Formula & Symmetry & Theory & Elastic anisotropy (universal index) \\
\hline
B$_3$Ga$_2$Br & P4$_1$32 & ML-DFT-r2SCAN & 0.73 \\
WRhSc & Imma & ML-DFT-r2SCAN & 0.37 \\
RuW2 & Fmmm & ML-DFT-r2SCAN & 0.264 \\
SnCaS$_2$F & Fm$\bar{3}$m & ML-r²SCAN+rVV10 & 0.91 \\
Ga$_4$Mg$_8$Ca & I4/mmm & ML-DFT-r2SCAN & 0.29 \\
Rh$_2$Nb & I4$_1$/amd & ML-DFT-r2SCAN & 0.46 \\
VW$_4$Ta$_5$ & P4/mmm & ML-DFT-r2SCAN & 0.089 \\
Pd$_2$V$_4$C$_3$ & R$\bar{3}$m & ML-DFT-r2SCAN & 0.64 \\
SrMnTi2O6 & Cmcm & ML-DFT-r2SCAN & 0.201 \\
RbRhO2 & R-3m & ML-DFT-r2SCAN & 1.05 \\
Nb$_3$Y$_4$Se & Pm$\bar{3}$m & ML-DFT-r2SCAN & 0.48 \\
BiY$_2$LaAsP & I4/mmm & ML-r²SCAN+rVV10 & 1.02 \\